Within ML-r2SCAN, Ta3Mn3Ni2Te2 (space group P63mc) is found to have a lowest bulk plasmon energy of 18.9 eV. tetragonal SrAl2Sn2 (space group No. 123) was studied in ML-r2SCAN, where its lowest bulk plasmon energy equals 12.6 eV. orthorhombic MnCoP4 (space group No. 18) was studied in ML-r2SCAN, where its lowest bulk plasmon energy equals 21.8 eV. Within ML-r2SCAN, orthorhombic La2Ni4Pd3 (space group No. 64) is found to have a lowest bulk plasmon energy of 10.5 eV. tetragonal SrMg3Ni2Ag5 (space group No. 113) was studied in ML-r2SCAN, where its lowest bulk plasmon energy equals 8.7 eV. Within ML-r2SCAN, rhombohedral SnGe5Si (space group No. 166) is found to have a lowest bulk plasmon energy of 16.1 eV. Within ML-r2SCAN, orthorhombic La3W3In (space group No. 63) is found to have a lowest bulk plasmon energy of 13.0 eV. Within ML-r2SCAN, tetragonal Mg2CuAl (space group No. 99) is found to have a lowest bulk plasmon energy of 13.0 eV. Within ML-r2SCAN, monoclinic In3Ge4Al2 (space group No. 12) is found to have a lowest bulk plasmon energy of 14.2 eV. Within ML-r2SCAN, orthorhombic Sc4PtAg3 (space group No. 25) is found to have a lowest bulk plasmon energy of 11.6 eV. orthorhombic Hf2NbGa5Rh6 (space group No. 65) was studied in ML-r2SCAN, where its lowest bulk plasmon energy equals 16.6 eV. cubic HfPtZn4 (space group No. 216) was studied in ML-r2SCAN, where its lowest bulk plasmon energy equals 14.9 eV. tetragonal Ca2Rh5B2Sb (space group No. 127) was studied in ML-r2SCAN, where its lowest bulk plasmon energy equals 13.8 eV. Within ML-r2SCAN, tetragonal Sr2Mn4RuSb3 (space group No. 115) is found to have a lowest bulk plasmon energy of 14.0 eV. orthorhombic GaFe3Ni2Sn6 (space group No. 65) was studied in ML-r2SCAN, where its lowest bulk plasmon energy equals 15.5 eV. Within ML-r2SCAN, hexagonal SrFe3Sn2 (space group No. 191) is found to have a lowest bulk plasmon energy of 13.7 eV. Within ML-r2SCAN, tetragonal Ti4Ga2C (space group No. 139) is found to have a lowest bulk plasmon energy of 16.8 eV. hexagonal W2Fe3Ni (space group No. 194) was studied in ML-r2SCAN, where its lowest bulk plasmon energy equals 18.8 eV. Within ML-r2SCAN, Sc2HfTiN4 (space group P2/m) is found to have a lowest bulk plasmon energy of 2.4 eV. rhombohedral Y3BPd6 (space group No. 167) was studied in ML-r2SCAN, where its lowest bulk plasmon energy equals 10.7 eV. Within ML-r2SCAN, BaPt2Ru (space group I4mm) is found to have a lowest bulk plasmon energy of 10.7 eV. Within ML-r2SCAN, orthorhombic HfLa2Zn (space group No. 63) is found to have a lowest bulk plasmon energy of 12.0 eV. monoclinic Y4PS2 (space group No. 12) was studied in ML-r2SCAN, where its lowest bulk plasmon energy equals 15.8 eV. Within ML-r2SCAN, orthorhombic Y3Au4Sn4 (space group No. 71) is found to have a lowest bulk plasmon energy of 12.9 eV. tetragonal Al2In3Cu3Ni9Pd3 (space group No. 123) was studied in ML-r2SCAN, where its lowest bulk plasmon energy equals 13.2 eV. Within ML-r2SCAN, orthorhombic Ca6Rh5Si (space group No. 71) is found to have a lowest bulk plasmon energy of 10.8 eV. CuIr2Ga3 (space group R3) was studied in ML-r2SCAN, where its lowest bulk plasmon energy equals 18.8 eV. Within ML-r2SCAN, TiRh2Cu (space group Cmcm) is found to have a lowest bulk plasmon energy of 10.3 eV. Within ML-r2SCAN+rVV10, Au2NiTe6 (space group P-31m) is found to have a lowest bulk plasmon energy of 17.2 eV. LaFe4In (space group F-43m) was studied in ML-r2SCAN, where its lowest bulk plasmon energy equals 13.2 eV. Within ML-r2SCAN, tetragonal Mg3Sc2Al3Ga4Ru2Pt3 (space group No. 129) is found to have a lowest bulk plasmon energy of 16.4 eV. tetragonal CrRh6Cu (space group No. 123) was studied in ML-r2SCAN, where its lowest bulk plasmon energy equals 9.7 eV.